ML-DFT (r2SCAN) gives monoclinic Hf<sub>2</sub>VO<sub>5</sub> in C2/c a rigidity modulus of 77 GPa.

ML-DFT (r2SCAN) predicts that monoclinic Ca<sub>2</sub>ZnAsP in P2<sub>1</sub>/m has a rigidity modulus of 30.2 GPa.

ML-DFT (r2SCAN) predicts that SrScP in P4/nmm has a rigidity modulus of 23.7 GPa.

ML-DFT (r2SCAN) gives Ba16Ru3O20 in Immm a rigidity modulus of 40.3 GPa.

ML-DFT (r2SCAN) gives hexagonal Zr<sub>2</sub>Cr<sub>2</sub>InC<sub>3</sub> in P6<sub>3</sub>/mmc a rigidity modulus of 111 GPa.

ML-DFT (r2SCAN) predicts that orthorhombic Zn<sub>6</sub>Si<sub>9</sub>Mo<sub>10</sub> in Cmmm has a rigidity modulus of 118 GPa.

ML-DFT (PBEsol) predicts that CrPd6Cu in P4/mmm has a rigidity modulus of 61 GPa.

ML-DFT (r2SCAN) gives cubic MgSeO<sub>3</sub>·3H<sub>2</sub>O in P2<sub>1</sub>3 a rigidity modulus of 17.5 GPa.

ML-DFT (r2SCAN) predicts that tetragonal Pt<sub>3</sub>Ga<sub>5</sub> in P-4n2 has a rigidity modulus of 51 GPa.

ML-DFT (r2SCAN) predicts that orthorhombic Y<sub>9</sub>Co<sub>3</sub>Pd<sub>2</sub>Se<sub>4</sub> in Pmm2 has a rigidity modulus of 36.8 GPa.

ML-DFT (r2SCAN) gives monoclinic Ni<sub>3</sub>Ti<sub>3</sub>Te<sub>2</sub>O<sub>16</sub> in Cm a rigidity modulus of 63 GPa.

ML-DFT (r2SCAN) gives tetragonal K<sub>3</sub>ZrH<sub>7</sub> in P4<sub>2</sub>/mnm a rigidity modulus of 12.7 GPa.

ML-r2SCAN+rVV10 predicts that Be12H12Cl4S2O2Pu in P-1 has a rigidity modulus of 13.6 GPa.

ML-r2SCAN+U predicts that orthorhombic Mn<sub>2</sub>ZrTaO<sub>8</sub> in Cmmm has a rigidity modulus of 96 GPa.

ML-DFT (r2SCAN) gives monoclinic CaGa<sub>2</sub>Si<sub>3</sub>O<sub>10</sub>·2H<sub>2</sub>O in Cc a rigidity modulus of 34.1 GPa.

ML-DFT (r2SCAN) gives monoclinic Ba<sub>3</sub>W<sub>2</sub>O<sub>9</sub> in C2/c a rigidity modulus of 43.6 GPa.